Ca3La7NiRh3 [R-3] / ML-r2SCAN / Fermi velocity vF (rms) 2.41 ×10⁵ m/s
O2Ir3Ge [P63/mmc] / ML-r2SCAN / Fermi velocity vF (rms) 4.69 ×10⁵ m/s
Co3VFeB [P6/mmm] / ML-r2SCAN / Fermi velocity vF (rms) 1.97 ×10⁵ m/s
SnZn2Au6 [C2/m] / ML-r2SCAN / Fermi velocity vF (rms) 10.7 ×10⁵ m/s
Sc3TlN2 [P63/mmc] / ML-r2SCAN+rVV10 / Fermi velocity vF (rms) 5.27 ×10⁵ m/s
Ga3Ir4TiY2 [P1] / ML-r2SCAN / Fermi velocity vF (rms) 3.18 ×10⁵ m/s
Zn2Ca2SrGe2 [R-3m] / ML-r2SCAN / Fermi velocity vF (rms) 4.02 ×10⁵ m/s
WIrPt2 [Pmm2] / ML-r2SCAN / Fermi velocity vF (rms) 5.64 ×10⁵ m/s
AuPd4La2As3 [P-4m2] / ML-r2SCAN / Fermi velocity vF (rms) 4.69 ×10⁵ m/s
Zn8Cu2Pt [P-421m] / ML-r2SCAN / Fermi velocity vF (rms) 9.9 ×10⁵ m/s
Ga2PdMgCa [Imm2] / ML-r2SCAN / Fermi velocity vF (rms) 7.18 ×10⁵ m/s
NiCuAu4 [P4/mmm] / ML-r2SCAN / Fermi velocity vF (rms) 7.75 ×10⁵ m/s
Co4MgLa [F-43m] / ML-r2SCAN / Fermi velocity vF (rms) 2.55 ×10⁵ m/s
GaLa3Sr4Si9 [Fm-3m] / ML-r2SCAN / Fermi velocity vF (rms) 3.25 ×10⁵ m/s
Pd2Mg3Si [Im-3m] / ML-r2SCAN / Fermi velocity vF (rms) 7.29 ×10⁵ m/s
NbMnSi [Cmcm] / ML-r2SCAN / Fermi velocity vF (rms) 2.51 ×10⁵ m/s
ZrYSr2O6 [P21/c] / ML-r2SCAN / Fermi velocity vF (rms) 0.85 ×10⁵ m/s
MgSnPdHf [F-43m] / ML-r2SCAN / Fermi velocity vF (rms) 6.04 ×10⁵ m/s
Sc8Zn2Co3Sn2Ge5 [R-3m] / ML-r2SCAN / Fermi velocity vF (rms) 2.39 ×10⁵ m/s
TaRaTe3 [Pm-3m] / ML-r2SCAN / Fermi velocity vF (rms) 5.41 ×10⁵ m/s
Y15Cr9Fe5Ni6As10 [P-62m] / ML-r2SCAN / Fermi velocity vF (rms) 1.95 ×10⁵ m/s
Ni10Zr7 [P2/c] / ML-r2SCAN / Fermi velocity vF (rms) 2.08 ×10⁵ m/s
Th7Ge2Si11 [Pm] / ML-r2SCAN / Fermi velocity vF (rms) 4.23 ×10⁵ m/s
AlLaSi [Imma] / ML-r2SCAN / Fermi velocity vF (rms) 5.30 ×10⁵ m/s
Mn3Ni4 [R-3] / ML-r2SCAN / Fermi velocity vF (rms) 3.17 ×10⁵ m/s
Sn3Au4LaSr2 [P-4m2] / ML-r2SCAN / Fermi velocity vF (rms) 5.13 ×10⁵ m/s
Ge4TiSiSb2 [I4/mcm] / ML-r2SCAN / Fermi velocity vF (rms) 5.16 ×10⁵ m/s
Mg10Ru2La [Fmmm] / ML-r2SCAN / Fermi velocity vF (rms) 3.99 ×10⁵ m/s
Co11Fe11Sc2Si2 [I41/amd] / ML-r2SCAN / Fermi velocity vF (rms) 2.94 ×10⁵ m/s
Pd3PtGe [P-3] / ML-r2SCAN / Fermi velocity vF (rms) 4.62 ×10⁵ m/s
Y2Ni2In [Cmmm] / ML-r2SCAN / Fermi velocity vF (rms) 5.15 ×10⁵ m/s
NiCu3Te4 [I-42m] / ML-r2SCAN / Fermi velocity vF (rms) 4.65 ×10⁵ m/s